Surrogate-model predictions for known or invented materials

InErTc$_2$O$_7$(021) surface (No. 63) by ML-DFT-r2SCAN (remark: 4f levels left out) → ionization potential 4.90 eV
CoFeF$_5$(11-2) surface (No. 15) by ML-r2SCAN+U → ionization potential 7.38 eV
ThN$_2$(221) surface (No. 64) by ML-DFT-r2SCAN → ionization potential 3.26 eV
RbPrBe$_2$Cd$_2$S$_6$(01-12) surface (No. 160) by ML-r2SCAN+rVV10 (remark: 4f levels left out) → ionization potential 5.38 eV
Sb2TiO3C2 (Cmc21), (110) surface by ML-DFT-r2SCAN → ionization potential 5.52 eV
Zn$_2$BeO$_3$(310) surface (No. 36) by ML-DFT-r2SCAN → ionization potential 6.38 eV
Na$_3$Al$_5$Zn$_{10}$Ag$_2$S$_{20}$(101) surface (No. 121) by ML-DFT-r2SCAN → ionization potential 5.57 eV
P$_2$Te$_2$Se(10-11) surface (No. 166) by ML-r2SCAN+rVV10 → ionization potential 5.04 eV
Na$_2$MgHfO$_4$(100) surface (No. 10) by ML-r2SCAN+rVV10 → ionization potential 4.61 eV
Lu$_2$Mo$_3$O$_{12}$(01-12) surface (No. 167) by ML-DFT-r2SCAN → ionization potential 8.42 eV
CsCuPTeSe$_2$(100) surface (No. 14) by ML-r2SCAN+rVV10 → ionization potential 4.09 eV
Cd3MgS4 (I-42m), (102) surface by ML-DFT-r2SCAN → ionization potential 6.42 eV
In$_2$HfO$_5$(112) surface (No. 63) by ML-DFT-r2SCAN → ionization potential 6.60 eV
HgS (R3), (10-10) surface by ML-r2SCAN+rVV10 → ionization potential 6.01 eV
CuRhS$_2$(11-20) surface (No. 160) by ML-DFT-r2SCAN → ionization potential 5.30 eV
Sr7Ta4O17 (R-3m), (01-18) surface by ML-r2SCAN+rVV10 → ionization potential 4.58 eV
Ca$_3$Y$_2$Ga$_4$O$_{12}$(1112) surface (No. 139) by ML-DFT-r2SCAN → ionization potential 5.47 eV
CaTi5O11 (P21/c), (100) surface by ML-DFT-r2SCAN → ionization potential 7.01 eV
AgBiI$_4$(112) surface (No. 91) by ML-r2SCAN+rVV10 → ionization potential 6.13 eV
SrNd2Ga2O7 (P21/c), (11-1) surface by ML-DFT-r2SCAN (remark: 4f levels left out) → ionization potential 5.49 eV
ZrBiO$_4$(40-3) surface (No. 12) by ML-r2SCAN+rVV10 → ionization potential 6.17 eV
AgCu$_3$O$_2$(011) surface (No. 64) by ML-DFT-PBEsol → ionization potential 5.22 eV
La$_2$O$_2$(CO$_3$) (No. 63), (021) surface by ML-DFT-r2SCAN → ionization potential 5.88 eV
Cs$_7$RbTaV$_7$Se$_{16}$(201) surface (No. 9) by ML-r2SCAN+rVV10 → ionization potential 3.10 eV
SrGa$_2$Sb$_2$S$_7$(0001) surface (No. 155) by ML-DFT-r2SCAN → ionization potential 5.17 eV
Sr$_2$ScAlO$_5$(010) surface (No. 46) by ML-DFT-r2SCAN → ionization potential 5.64 eV
Y6SiAg2SnSe14 (P21), (10-1) surface by ML-r2SCAN+rVV10 → ionization potential 5.49 eV
CsC$_3$O$_3$(001) surface (No. 12) by ML-r2SCAN+rVV10 → ionization potential 4.20 eV
mullite-type Bi$_2$Fe$_4$O$_9$(001) surface by ML-DFT-r2SCAN → ionization potential 4.56 eV
CdCl(0001) surface (No. 166) by ML-DFT-r2SCAN → ionization potential 6.79 eV
KCs$_2$N(111) surface (No. 225) by ML-r2SCAN+rVV10 → ionization potential 1.50 eV
AlTePSe$_6$(110) surface (No. 102) by ML-DFT-r2SCAN → ionization potential 5.68 eV